SmLu$_3$ (P6$_3$/mmc) by ML-r²SCAN -> density 9.2 g/cm³